Machine-learning estimates (not first-principles results):

compound; symmetry; case; method; remark; result
Pd2Sc2O7; Fd-3m; -; ML-HSE; -; high-frequency dielectric constant 7.00
AlSb/InAs0.875P0.125 on GaSb(001); -; -; ML-HSE06 + spin-orbit coupling; this method failed a lab check; barrier height for holes going from the first layer to the second layer 0.23 eV
Sr3W2O9; R-3c; -; ML-r²SCAN; -; direction-averaged coefficient of linear thermal expansion (CLTE) at 300 K 18.3 ×10⁻⁶ K⁻¹
K–Ta–P glass (90 at.% K, 3 at.% Ta and 7 at.% P); -; -; ML-r²SCAN; "a learned potential made the glass; the modulus is about 15% above a fully relaxed glass's"; Young's modulus E 14.6 GPa
Ra2P2S6; P-3m1, trigonal; -; ML-r²SCAN+rVV10; -; formation energy per atom -1.31 eV/atom
Pr2CaO4; P42/ncm; -; ML-r²SCAN+U; -; incompressibility 107 GPa
Y4AlCu2Si9Ni12; P-4m2, tetragonal; -; ML-r²SCAN; -; shear modulus G 68 GPa
SbRh3O6; Cmmm, orthorhombic; -; ML-r²SCAN; -; intraband plasma frequency 2.47 eV
KNaV4O9·2H2O; C2/c; -; ML-HSE; -; high-frequency dielectric constant 3.13
GaAsO3; P6322, hexagonal; -; ML-r²SCAN; -; incompressibility 37.9 GPa
Pmn21 Cu2ZnSiS4(010) on R-3c Fe2O3(10-11); -; -; ML-r²SCAN+rVV10 with HSE06 band edges; -; barrier height for holes going from the film to the substrate 1.50 eV
Mg4TiTa3P8; R-3m, rhombohedral; -; ML-r²SCAN; -; intraband plasma frequency 3.95 eV
CdInPSe; R3m; Al on In's site; an ML model of the study of a defect (r²SCAN+rVV10, against HSE06's band edges); further charges may be stable; mid-gap defect formation energy in the most favourable chemical-potential limit 0.12 eV
Fe–As–B glass (65 at.% Fe, 4 at.% As and 31 at.% B); -; -; ML-r²SCAN; a learned potential made the glass; volumetric mass density 7.11 g/cm^3
β-Al0.75Ga1.25O3/β-Al0.25In0.25Ga1.5O3 heterostructure, (−201) orientation, at the in-plane lattice constant of β-In0.25Ga1.75O3; -; -; an ML model of a dielectric-dependent hybrid + spin-orbit coupling; this method failed a lab check; barrier height for holes going from the first layer to the second layer -0.14 eV
InAs0.375P0.625/In0.25Al0.75Sb on GaAs(001); -; -; ML-HSE06 + spin-orbit coupling; this method failed a lab check; barrier height for holes going from the first layer to the second layer -0.93 eV
amorphous SiO2/HfO2 with an oxide layer of 75% U and 25% Ti; -; -; ML-r²SCAN; "a learned potential made the glass; this method failed a lab check; the HfO2 is largely crystalline"; threshold voltage shift ΔV_th -0.231 V
MgF2(110)/BaAgSb(10-10) stack, fit 2; -; -; ML-r²SCAN+rVV10; this method failed a lab check; separation work 0.41 J m-2
Mg2NiGe2; C2/m, monoclinic; -; ML-r²SCAN; -; intraband plasma frequency 4.71 eV
Na2MnAs (1 1 0); Cmcm, orthorhombic; from the bulk band edges; ML-r²SCAN; -; valence band maximum below the vacuum level 2.57 eV
NbSn2 in contact with AlGaN2(000-1); -; -; ML-r²SCAN with HSE06 band edges; this method failed a lab check; Schottky barrier to the conduction band 2.45 eV
a-Hf0.8Zr0.2O2 on a single-layer WS2 substrate; -; -; ML-r²SCAN with hybrid band edges; "a learned potential made the glass; this method failed a lab check"; barrier height for electrons going from the semiconductor to the insulator 1.80 eV
Sr6SnNb4O18; R-3m; Nb on Sn's site; ML-HSE; further charges may be stable; (0/-1) acceptor level above the valence band 4.08 eV
NaCuSi3S7; P31; -; ML-r²SCAN+rVV10; -; predicted VBM–CBM gap 2.17 eV